Properties predicted by machine learning for real and hypothetical materials:

When K7O2BrCl2 (space group Imm2) is calculated with ML-r²SCAN+rVV10, the effective mass of holes is 2.5 m₀.
We ran ML-DFT (r2SCAN) on Sc3MnAl3Si2 (space group P-62m) and found that its bulk modulus B is 99 GPa.